These calculated values have been blurred a little, so none is exact

Q: What does approximate HSE06 give for C substituting for As directly beside one As atom in place of a host B atom in cubic BAs (F-43m) (remark: As_B–C_As can rearrange into a lower defect)?
A: The energy lowering upon pairing, As_B(0) + C_As(-1) → As_B–C_As(-1) is 0.78 eV.

Q: What does approximate HSE06 give for Sr substituting for Hf immediately neighbouring the Al-on-Hf substitution in polar orthorhombic HfO2?
A: The pair binding energy (Al_Hf(-1) + Sr_Hf(-2) → Al_Hf–Sr_Hf(-3)) is 0.13 eV.

Q: What does approximate HSE06 give for a complex of the V_Zn defect and a single N atom replacing O at nearest-neighbour separation in InGaZnO4 (P2/m) (an ordered alloy) (remark: the host may rearrange around N_O–v_Zn(+1); N_O–v_Zn can rearrange into a lower defect; the host may rearrange around v_Zn(+1); a lower state of v_Zn(+1) may be missing)?
A: The binding energy associated with N_O(0) + v_Zn(+1) → N_O–v_Zn(+1) is 3.29 eV.

Q: What does approximate HSE06 give for the Fe_Ga-Sc_Ga pair in wurtzite GaN?
A: The stabilization energy of the pair in Fe_Ga(-1) + Sc_Ga(0) → Fe_Ga–Sc_Ga(-1) is -0.19 eV.